Ta₂NbIr₃ in #74 / ML-r2SCAN meta-GGA / E_coh with spin-orbit coupling: 7.4 eV per atom
Dy₂Ni₃Si₅ in #72 / ML-r2SCAN meta-GGA / E_coh with spin-orbit coupling: 5.3 eV per atom
In₂ZnGa in #139 / ML-r2SCAN meta-GGA / E_coh with spin-orbit coupling: 2.1 eV per atom
Ni3Te4 in Fd-3m / ML-r2SCAN+rVV10 / E_coh with spin-orbit coupling: 3.5 eV per atom
RhCu₆Pt₂ in #125 / ML-r2SCAN meta-GGA / E_coh with spin-orbit coupling: 4.4 eV per atom
In₂SnW₃Au₃ in #6 / ML-r2SCAN meta-GGA / E_coh with spin-orbit coupling: 4.5 eV per atom
Ni₆Pt₂₄TlPb in #123 / ML-r2SCAN meta-GGA / E_coh with spin-orbit coupling: 4.9 eV per atom
LiMgPdSn-type MnCoNiGa / ML-r2SCAN meta-GGA / E_coh with spin-orbit coupling: 4.2 eV per atom
Y₇Pt₃ in #62 / ML-r2SCAN meta-GGA / E_coh with spin-orbit coupling: 5.3 eV per atom
Sr3Zn2Bi4 in P21/c / ML-r2SCAN+rVV10 / E_coh with spin-orbit coupling: 2.6 eV per atom
La2Cu2Sn in P4/mbm / ML-r2SCAN meta-GGA / E_coh with spin-orbit coupling: 4.1 eV per atom
MnRuAuCo in #119 / ML-r2SCAN meta-GGA / E_coh with spin-orbit coupling: 4.3 eV per atom
AcScO₂Se in #12 / ML-r2SCAN meta-GGA / E_coh with spin-orbit coupling: 6.4 eV per atom
TaTi₂NbZn₄Pt₈ in #123 / ML-r2SCAN meta-GGA / E_coh with spin-orbit coupling: 5.2 eV per atom
Ba₃Pt₄Pd₄ in #71 / ML-r2SCAN meta-GGA / E_coh with spin-orbit coupling: 4.5 eV per atom
NbNi₃P₃ in #59 / ML-r2SCAN+rVV10 / E_coh with spin-orbit coupling: 5.2 eV per atom
Sr₂TiCo₂Ge₄Ir in #8 / ML-r2SCAN meta-GGA / E_coh with spin-orbit coupling: 4.4 eV per atom
Mg₁₂Mn₂Pd₃Au₂ in #9 / ML-r2SCAN meta-GGA / E_coh with spin-orbit coupling: 2.8 eV per atom
Sr₂PtSi₃ in #8 / ML-r2SCAN meta-GGA / E_coh with spin-orbit coupling: 4.5 eV per atom
AuHf₄N₂S in #191 / ML-r2SCAN meta-GGA / E_coh with spin-orbit coupling: 6.5 eV per atom
Pb4SeBr6 in Imm2 / ML-r2SCAN+rVV10 / E_coh with spin-orbit coupling: 2.6 eV per atom
ScPd₈Al₂ in #71 / ML-r2SCAN meta-GGA / E_coh with spin-orbit coupling: 4.7 eV per atom
Sr2HgBr6 in C2/m / ML-r2SCAN+rVV10 / E_coh with spin-orbit coupling: 3.1 eV per atom
Sr2Au4Ta3Bi in P-4m2 / ML-r2SCAN meta-GGA / E_coh with spin-orbit coupling: 4.4 eV per atom
Fe₃Sb₂ in #166 / ML-r2SCAN meta-GGA / E_coh with spin-orbit coupling: 3.7 eV per atom
SrGe₂O₆ in #162 / ML-r2SCAN meta-GGA / E_coh with spin-orbit coupling: 4.9 eV per atom
Cu₆VWSe₈ in #216 / ML-r2SCAN meta-GGA / E_coh with spin-orbit coupling: 3.8 eV per atom
Zr2Pt2InAl in R3m / ML-r2SCAN meta-GGA / E_coh with spin-orbit coupling: 5.6 eV per atom
RhPtGe in #216 / ML-r2SCAN meta-GGA / E_coh with spin-orbit coupling: 5.3 eV per atom
Ca8Co2Sn in Cm / ML-r2SCAN meta-GGA / E_coh with spin-orbit coupling: 2.7 eV per atom
AtTl2ScCl6 in R3 / ML-r2SCAN+rVV10 / E_coh with spin-orbit coupling: 3.1 eV per atom
Ti3Zn35Pd7Pt12 in C2/m / ML-r2SCAN meta-GGA / E_coh with spin-orbit coupling: 3.2 eV per atom